{"formula": "NbCr2 on Ge(110)", "xc": "ML-r²SCAN with HSE06 band edges", "remark": "this method failed a lab check", "Schottky barrier to the conduction band [eV]": 0.52}
{"formula": "Ni2In3 on ZnSe(110)", "xc": "ML-r²SCAN with HSE06 band edges", "remark": "this method failed a lab check", "Schottky barrier to the conduction band [eV]": 1.01}
{"formula": "VRh3 on AlGaAs2(110)", "xc": "ML-r²SCAN with HSE06 band edges", "remark": "this method failed a lab check", "Schottky barrier to the conduction band [eV]": 0.86}
{"formula": "YGa2 on GaP(110)", "xc": "ML-r²SCAN with HSE06 band edges", "remark": "this method failed a lab check", "Schottky barrier to the conduction band [eV]": 1.13}
{"formula": "Zr2Rh on InAs(001)", "xc": "ML-r²SCAN with HSE06 band edges", "remark": "this method failed a lab check", "Schottky barrier to the conduction band [eV]": -0.48}
{"formula": "Pt2Te3 on an InAlAs2 (001) substrate", "xc": "ML-r²SCAN with HSE06 band edges", "remark": "this method failed a lab check", "Schottky barrier to the conduction band [eV]": 0.81}
{"formula": "Nb3Ga on a 3C-SiC (110) substrate", "xc": "ML-r²SCAN with HSE06 band edges", "remark": "this method failed a lab check", "Schottky barrier to the conduction band [eV]": 0.41}
{"formula": "Pd2Ga on an AlGaN2 (000-1) substrate", "xc": "ML-r²SCAN with HSE06 band edges", "remark": "this method failed a lab check", "Schottky barrier to the conduction band [eV]": 2.98}
{"formula": "PtCoO2 on a H-terminated diamond (110) substrate", "xc": "ML-r²SCAN with HSE06 band edges", "remark": "this method failed a lab check", "Schottky barrier to the conduction band [eV]": 4.91}
{"formula": "VRh3 on a 4H-SiC (000-1) substrate", "xc": "ML-r²SCAN with HSE06 band edges", "remark": "this method failed a lab check", "Schottky barrier to the conduction band [eV]": 1.33}
{"formula": "gadolinium on a SiGe (110) substrate", "xc": "ML-r²SCAN with HSE06 band edges", "remark": "this method failed a lab check; 4f levels left out", "Schottky barrier to the conduction band [eV]": 0.60}
{"formula": "VSb2 on α-Ga2O3(0001)", "xc": "ML-r²SCAN with HSE06 band edges", "remark": "this method failed a lab check", "Schottky barrier to the conduction band [eV]": 1.48}